ML estimates for known or invented materials (not simulated directly).

Crystal; Space group; Case; Functional; Result
NiTaWO₆; #102; -; ML-r2SCAN; estimated hydrostatic deformation potential of the lowest direct gap (dE/d ln V) 1.11 eV
cubic CsF (100)/tetragonal AgAlS₂ (101) heterojunction; -; -; ML-r2SCAN+rVV10 with HSE06 band edges; conduction band offset ΔEc (positive if lower in AgAlS₂) 2.36 eV
NaCu₆O₈; #225; -; ML-r2SCAN; square root of the mean-square Fermi velocity 2.30 ×10⁵ m/s
LaSb3S6; P21/m; -; ML-DD-r2SCANH with spin-orbit coupling; offset of the lowest direct gap above the band gap computed with DD-r²SCANH 0.050 eV
Lu₅Sc₄SiS₄; #166; -; ML-r2SCAN; daylight transmittance of a 10 nm film 37.4 %
interface of In₀.₁₂₅Al₀.₁₂₅Ga₀.₇₅As₀.₆₂₅P₀.₃₇₅ with In₀.₁₈₇₅Al₀.₃₇₅Ga₀.₄₃₇₅As, (001) orientation, at the in-plane lattice constant of InP; -; -; ML-HSE06+SOC; estimated band gap Eg of In₀.₁₈₇₅Al₀.₃₇₅Ga₀.₄₃₇₅As 1.22 eV
Rb₂H₄TeO₆; #2; -; ML-r2SCAN+rVV10; energy separation between the two lowest conduction bands 1.76 eV
C₄H₁₀CoBr₄F₆N₂; #15; -; ML-r2SCAN+rVV10; zero-point energy (ZPE) 171 meV per atom
KLiAgPS₄; #82; -; ML-r2SCAN; hole effective mass in the ab plane 1.09 mₑ
Bi₂CaPtO₆; #14; -; ML-HSE06; estimated minimum direct band gap with spin-orbit coupling 2.68 eV
ScIrPdAl; #216; neutral Sc vacancy, Sc-rich chemical potentials; ML-r2SCAN; formation energy before geometry optimization 3.24 eV
RbHf₅O₂N₄; #166; -; ML-r2SCAN; V/N 13.2 Å^3/atom